Estimates for ideal, clean interfaces

a R-3m PtCoO2(0001)/Pmc21 AlGaN2(100) [wurtzite (11-20)] stack was studied in ML-r2SCAN+rVV10 (remark: this method failed a lab check: work of separation), where its interfacial work of separation equals 4.3 J/m^2. Within ML-r2SCAN+rVV10, a Fm-3m Ag(100)/Pnma SrSnO3(010) stack (remark: this method failed a lab check: work of separation) is found to have an interfacial work of separation of 1.3 J/m^2. Within ML-r2SCAN+rVV10, Pnma YScO3(110) on P63mc GaN(0001)A is found to have an interfacial work of separation of 1.9 J/m^2. Mg(0001)/NbN(001) (rock salt type) was studied in ML-r2SCAN+rVV10 (remark: this method has passed no lab check, and failed one on pairs that react), where its interfacial work of separation equals 1.4 J/m^2.